Estimated by a model fitted to DFT

ML-estimated r2SCAN+rVV10 run on Pbcn W2C(101) on P-3m1 PdTe2(0001) finished: work of interfacial separation = 2.62 J/m²
ML-estimated r2SCAN+rVV10 run on Pm-3m Cu3Au(100) on top of Fm-3m LaBi(100) finished: work of interfacial separation = 1.82 J/m²
ML-estimated r2SCAN+rVV10 run on I41/amd Sn(100) on Pm-3m YMg(100) finished: work of interfacial separation = 2.28 J/m²
ML-estimated r2SCAN+rVV10 run on Pm-3m RuAl(100) on top of R-3c AlF3(01-12) (remark: this method failed a lab check: work of separation) finished: work of interfacial separation = 0.56 J/m²
ML-estimated r2SCAN+rVV10 run on P6/mmm La10Si8O3(10-10) on top of Fm-3m Pt(110) finished: work of interfacial separation = 4.38 J/m²
ML-estimated r2SCAN+rVV10 run on I-4 Ni3P(110) on top of Fm-3m PaAs(100) finished: work of interfacial separation = 2.53 J/m²
ML-estimated r2SCAN+rVV10 run on Fd-3m Bi2Ir2O7(100) on P4/mbm KAlF4(001) (remark: this method failed a lab check: work of separation) finished: work of interfacial separation = 0.8 J/m²
ML-estimated r2SCAN+rVV10 run on P6/mmm CoSn(10-10) on top of Fm-3m YP(100) finished: work of interfacial separation = 1.93 J/m²
ML-estimated r2SCAN+rVV10 run on C2/m NbAs2(001) on Pm-3m TbMg(111) finished: work of interfacial separation = 3.33 J/m²
ML-estimated r2SCAN+rVV10 run on Fd-3m YIr2(100) on top of P2_1/c La2Si2O7(011) (remark: this method failed a lab check: work of separation) finished: work of interfacial separation = 2.18 J/m²
ML-estimated r2SCAN+rVV10 run on Pbca ZnSb(010) on top of Fm-3m CaS(100) finished: work of interfacial separation = 0.36 J/m²
ML-estimated r2SCAN+rVV10 run on Pbam Ru5Si3(010) on top of P-3m1 La2O2S(01-11) (remark: this method failed a lab check: work of separation) finished: work of interfacial separation = 1.32 J/m²
ML-estimated r2SCAN+rVV10 run on P2_1/m ZrS3(001) on top of P-31m BaSb2O6(10-11) finished: work of interfacial separation = 0.29 J/m²
ML-estimated r2SCAN+rVV10 run on P213 PdGa(100) on I4/mcm W5Si3(100) finished: work of interfacial separation = 2.79 J/m²
ML-estimated r2SCAN+rVV10 run on Pm-3m SmRh(110) on Pm-3m TiRe(111) finished: work of interfacial separation = 3.71 J/m²
ML-estimated r2SCAN+rVV10 run on I-42d ZnSnSb2(110) on top of I-42d AgAlTe2(110) finished: work of interfacial separation = 1 J/m²